Estimates from a network trained on simulations (not simulated directly):

ML-r2SCAN meta-GGA run on K2RbIn6S9Br3 in Cmmm finished: hole effective mass = 1.5 m_0
ML-r2SCAN meta-GGA run on CuZnGa3 in Im-3 finished: plasma frequency ωp = 6.8 eV
ML-HSE06 + spin-orbit coupling run on InAs0.1875P0.8125/AlAs0.3125Sb0.6875 on InP(001) (remark: this method failed a lab check) finished: hole barrier from InAs0.1875P0.8125 into AlAs0.3125Sb0.6875 = -0.5 eV
ML-r2SCAN+rVV10 run on Be2SnSiP4 in I-42m, (1 0 2) surface plane finished: VBM depth below vacuum = 5.5 eV